# Neural-network predictions for known or invented materials (not calculations)

film of trigonal Co₂AlSi₂(112̄0) on orthorhombic Ag₂BaSnS₄(001)
functional: ML-r2SCAN+rVV10 with HSE06 band edges
remark: this method failed a lab check
electron barrier height: 0.91 eV

FrNa₃P₄O₁₂·4H₂O (Imm2)
functional: ML-r²SCAN
remark: without LO-TO splitting
highest-frequency Γ mode without LO–TO splitting: 3665 cm-1

yttrium titanium tantalum oxide (P3₁21)
functional: ML-r²SCAN
modulus of rigidity (G): 76 GPa

film of hexagonal Ti₂GaC(0001) on SiO₂(001) (I4̄2d)
functional: ML-r2SCAN+rVV10 with HSE06 band edges
remark: this method failed a lab check
electron barrier height: 2.50 eV

Co₃HgTe₄(114) surface (P4̄m2)
functional: ML-r2SCAN+rVV10
E_vac − E_VBM: 4.94 eV

Pd₃V₂O₃Se₄ (P6₃)
functional: ML-r²SCAN
remark: without LO-TO splitting
highest-frequency Γ mode without LO–TO splitting: 740 cm-1

Zr2OsPtSb2 (I-42d), Os vacancy
functional: ML-HSE
remark: further charges may be stable
(0/−) charge transition level above the VBM: 1.18 eV

NaNb0.5Sb0.5O3/NaSbO3 on SrTiO3(001)
functional: an ML model of a dielectric-dependent hybrid with spin–orbit coupling
remark: this method failed a lab check
valence band offset (first layer relative to the second layer): 0.23 eV

Mg₂Al₂O₅ (Cm)
functional: ML-r²SCAN
modulus of rigidity (G): 98 GPa

In₀.₀₆₂₅Ga₀.₉₃₇₅As₀.₇₅P₀.₂₅/Si₁₋ₓGeₓ (x = 0.875) interface on a (001) InP substrate
functional: ML-HSE06 with spin–orbit coupling
remark: this method failed a lab check
valence band offset (first layer relative to the second layer): -0.47 eV

LiCu5B12O24 (P-6), (12-30) surface
functional: ML-r²SCAN
surface energy per unit area: 0.77 J/m^2

Bi₄B₆O₁₅ (R3), Be on the B site
functional: ML-r2SCAN with HSE06 band edges
remark: further charges may be stable
(0/−) charge transition level above the VBM: 0.84 eV

a-Zn₀.₅₇Hf₀.₂₅In₀.₁₈Ox
functional: ML-r2SCAN+rVV10
remark: a learned potential made the glass
mass density (ρ): 7.03 g cm⁻³

BaTi₂TeO₈ (C2/m)
functional: ML-r²SCAN
effective mass (holes): 2.74 mₑ

WNb₈ (I4/mmm), niobium–tungsten anti-site defect pair, charge: 0
functional: ML-r²SCAN
formation energy of a close antisite pair: -0.05 eV

CdInPSe (R3m), Y on the Cd site
functional: ML-DD-RSH-CAM
remark: further charges may be stable
(0/−) charge transition level above the VBM: 1.96 eV

ScSb in contact with AlN(0001̄)
functional: ML-r²SCAN
specific interfacial energy: 1.58 J/m^2

cubic BaF₂(110) with a cubic GaAs(110) overlayer
functional: ML-r2SCAN+rVV10
remark: this method failed a lab check
W_sep: 0.60 J/m^2

Mn₃O₂(001) surface (I4/mmm)
functional: ML-RPBE
DFT (RPBE) adsorption energy for N*: 0.34 eV

film of rhombohedral Pd₂₀Te₇(112̄0) on cubic Li₂AgSb(110), fit 2
functional: ML-r2SCAN+rVV10 with HSE06 band edges
remark: this method failed a lab check
electron barrier height: 0.93 eV

1L-InSe supported on Ir(111)
functional: ML-r2SCAN+rVV10
work of adhesion W_adh for rigid separation: 0.91 J/m^2

film of hexagonal WN(101̄2) on wurtz-kesterite Ag₂ZnSiS₄(010)
functional: ML-r2SCAN+rVV10 with HSE06 band edges
remark: this method failed a lab check
electron barrier height: 1.21 eV

YCo₃Sn₂ (C2/m)
functional: ML-r²SCAN
modulus of rigidity (G): 41.5 GPa

elemental silver (Fm3̄m), dilute-limit Mn incorporation
functional: ML-r²SCAN
ΔH_sol (elemental solute reference): 0.21 eV

BaTeS₂O₈ (C2/m)
functional: ML-r²SCAN
effective mass of electrons: 2.02 mₑ

Li₃MgTi₆MoAs₉O₄₀ (P4/n)
functional: ML-r²SCAN
effective mass (holes): 9.1 mₑ

RbNa2BiBr6 (R3)
functional: ML-r2SCAN+rVV10
estimated E_gap: 3.98 eV

Al₄V₂O₁₁ (P1̄), Ag on the Al site
functional: an ML model of the study of a defect (r2SCAN, against HSE06's band edges)
remark: further charges may be stable
defect formation energy (DFE) with EF at the center of the band gap, under defect-favoring growth conditions: 2.57 eV

Ac2MoO6 (P21/c), Ac migration by the interstitial mechanism, charge: 3, path: the easiest
functional: ML-HSE06 on a learned potential's paths
diffusion barrier: 1.14 eV

ZrVSi on c-BN(001)
functional: ML-r2SCAN with HSE06 band edges
remark: this method failed a lab check
electron barrier height: 3.23 eV

a-S₀.₄₇Se₀.₂₉In₀.₂₄
functional: ML-r²SCAN
remark: a learned potential made the glass
ε(0): 13.8

1L-WSi₂N₄ supported on IrTe₂
functional: ML-r2SCAN+rVV10 with HSE06 band edges
remark: this method failed a lab check
electron barrier height: 1.99 eV